Surrogate-model predictions

We ran ML-r2SCAN+rVV10 on wurtzite CuI(11-20) on top of cubic ErAuSn(110) and found that its work of separation is 1.07 J/m2.

When L12 ThRh3(111) on top of rhombohedral Ga2O3(0001) is calculated with ML-r2SCAN+rVV10 (remark: this method failed a lab check: work of separation), the work of separation is 2.15 J/m2.

We ran ML-r2SCAN+rVV10 on fcc Ag(111) on top of tetragonal BaHI(001) (remark: this method failed a lab check: work of separation) and found that its work of separation is 0.4 J/m2.

When B2 TiRe(100) on top of cubic TiRu(111) is calculated with ML-r2SCAN+rVV10, the work of separation is 5.34 J/m2.

We ran ML-r2SCAN+rVV10 on a Ce(111) coating on LiTaO3(10−10) (remark: this method failed a lab check: a work of adhesion's change between two substrates) and found that its work of separation is 1.86 J/m2.

We ran ML-r2SCAN+rVV10 on cubic PbS(110) on top of orthorhombic PbCl2(100) and found that its work of separation is 0.28 J/m2.

When cubic TbHg(110) on top of Chevrel-phase Mo3Te4(10-11) is calculated with ML-r2SCAN+rVV10, the work of separation is 1.71 J/m2.

We ran ML-r2SCAN+rVV10 on WC-type ZrTe(11-20) on top of bcc Mo(100) and found that its work of separation is 3.13 J/m2.